ZnSnP2 in I-42d, Se on P's site by ML-DFT-HSE06 (remark: further charges may be stable) → transition level ε(−/0) measured from the VBM 1.53 eV
orthorhombic copper zinc germanium sulfide in Pmn2₁, F-on-S substitution by ML-DFT-HSE06 (remark: further charges may be stable) → transition level ε(−/0) measured from the VBM 1.02 eV
hexagonal Y₂Mn₂Te₅ in P6₃/mmc, Te vacancy by ML-DD-RSH-CAM (remark: further charges may be stable) → transition level ε(−/0) measured from the VBM 1.33 eV
MgV2O6 in Pbcn, Si on V's site by ML-DFT-HSE06 (remark: further charges may be stable) → transition level ε(−/0) measured from the VBM 1.38 eV
trigonal Sr₃Mg₂Cu₂As₄ in P3̄m1, Cu-on-Mg antisite defect by ML-DFT-HSE06 (remark: further charges may be stable) → transition level ε(−/0) measured from the VBM 0.00 eV
monoclinic Ca₅MgTe₆ in C2/m, C-on-Te substitution by ML-r2SCAN+rVV10 with HSE06 band edges (remark: further charges may be stable) → transition level ε(−/0) measured from the VBM 0.72 eV
Ba2GaBiO6 in C2/m, N on O's site by ML-DFT-HSE06 (remark: further charges may be stable) → transition level ε(−/0) measured from the VBM 1.59 eV
hexagonal indium arsenide in P6₃mc, Rh-on-In substitution by ML-r2SCAN+rVV10 with HSE06 band edges (remark: further charges may be stable) → transition level ε(−/0) measured from the VBM 0.46 eV
BaO2 in I4/mmm, C on O's site by ML-DD-RSH-CAM (remark: further charges may be stable) → transition level ε(−/0) measured from the VBM 4.90 eV
rhombohedral SrAl₂Sb₂O₇ in R32, Tb-on-Sr substitution by ML-r2SCAN with HSE06 band edges (remark: further charges may be stable; 4f levels left out) → transition level ε(−/0) measured from the VBM 3.82 eV
In2Cu2As2SeS5 in P21/c, S vacancy by ML-r2SCAN with HSE06 band edges (remark: further charges may be stable) → transition level ε(−/0) measured from the VBM 1.47 eV
orthorhombic lanthanum nitride in Pbcn, Zr-on-La substitution by ML-r2SCAN with HSE06 band edges (remark: further charges may be stable) → transition level ε(−/0) measured from the VBM 1.67 eV